Estimated by a model fitted to DFT

Compound, Space group, System, Theory, Result
Al2O3, R-3c, "Mn_int(+2), corundum", surrogate r2SCAN, long-range migration barrier 3.42 eV
YOF, R-3m, "Sr_Y with a neighbouring V_Y with charge -4, rhombohedral", ML-r2SCAN, hopping barrier for long-range diffusion 2.95 eV
CdTe, F-43m, "Au atom at an interstitial site in charge state -1, zinc-blende", ML-estimated r2SCAN, migration barrier 0.76 eV
TiO2, -, "Ru atom at an interstitial site carrying total charge +1, rutile", ML-predicted r2SCAN, energy barrier for diffusion (excluding formation) 1.47 eV
Cu2O, Pn-3m, "Fe migration by the interstitial mechanism, cuprite, charge +1", estimated r2SCAN, migration barrier 0.45 eV
GaN, -, "diffusing I interstitials with charge -1, wurtzite", ML-predicted HSE06, migration barrier 1.21 eV
rhombohedral LiTaO3, -, Si_i in the +4 charge state, ML-predicted r2SCAN, rate-limiting migration barrier 2.48 eV
wurtzite AlN, -, substitutional Sr on the Al sublattice diffusing with a Al vacancy in the -4 charge state, ML-HSE06, diffusion barrier 2.9 eV
bixbyite In2O3, -, Ge_i [0], ML-estimated r2SCAN, energy barrier for diffusion (excluding formation) 1.04 eV
zinc-blende GaAs, -, -2 state of C atom at an interstitial site, estimated HSE06, rate-limiting migration barrier 1.12 eV
quartz-type GeO2, -, As in interstitial configuration with charge +1, ML-r2SCAN, activation energy for migration 0.87 eV
AlAs, F-43m, "-2 state of Zr(Al) diffusing via V(Al), zinc-blende", ML-predicted r2SCAN, hopping barrier for long-range diffusion 2.06 eV
HfSiO4, -, "mobile interstitial B carrying total charge +1, zircon-type", estimated r2SCAN, activation energy for migration 1.1 eV
YF3, -, "I in interstitial configuration carrying total charge +1, orthorhombic", estimated r2SCAN, migration barrier 0.95 eV
MgO, -, "interstitial P with charge +1, rock-salt", ML-r2SCAN, migration barrier 1.46 eV
SnO2, P42/mnm, "Mn hopping via vacancies, rutile, on Sn's site, paired with a vacancy of Sn, charge -1", ML-estimated HSE06, migration barrier 3.38 eV
3C-SiC, -, Ni_int in charge state +1, estimated HSE06, kinetic barrier to long-range diffusion 1.68 eV
Y3Al5O12, -, "O-site C with an adjacent O vacancy carrying total charge -2, garnet", surrogate r2SCAN, migration enthalpy 3.58 eV
TiN, -, "As_Ti-V_Ti pair, rock-salt", ML-estimated r2SCAN, hopping barrier for long-range diffusion 3.43 eV
C, Fd-3m, "interstitial Ag diffusion, diamond-cubic, charge +1", estimated HSE06, long-range migration barrier 2.33 eV
ZnTe, -, "-1 state of Sc substituting Zn and migrating via a Zn vacancy, zinc-blende", estimated r2SCAN, migration enthalpy 1.32 eV
fluorite-type CoSi2, -, vacancy-assisted Bi on Co sites (with V_Co), ML-estimated r2SCAN, migration barrier 3.08 eV
ZrO2, P21/c, "Ru migration by the interstitial mechanism, monoclinic, charge +2", ML-r2SCAN, migration barrier 3.51 eV
BAs, -, "mobile interstitial Mn in charge state +1, zinc-blende", ML-predicted r2SCAN, hopping barrier for long-range diffusion 1.77 eV